According to ML-DD-RSH-CAM, S-site Br (Br_S) in rhombohedral TiRuS3 (R3c) (remark: further charges may be stable) has a (0/+1) defect level above the top of the valence band of 1.0 eV.

At the ML-HSE06 level, Li-site vanadium in rhombohedral LiNbO3 (R3c) (remark: further charges may be stable) shows a (0/+1) defect level above the top of the valence band of 4.4 eV.

At the ML-r2SCAN level, cubic ScNbCo4 (F-43m) shows an incompressibility of 172 GPa.

According to ML-HSE06 + spin-orbit coupling, the junction between HgZnTe (25% Hg) and In0.625Al0.0625Ga0.3125As, coherently strained to (110)-oriented GaAs0.25Sb0.75 (remark: this method failed a lab check) has a valence band step from In0.625Al0.0625Ga0.3125As to Hg0.25Zn0.75Te of 0.3 eV.